Estimated by a model fitted to DFT

Q: What does ML-estimated HSE06 give for the 1NN complex of substitutional S on the Si site with B substituting for C in 4H-SiC (remark: shallow levels aren't counted)?
A: The transition level for 0/-1 relative to the VBM is 2.91 eV.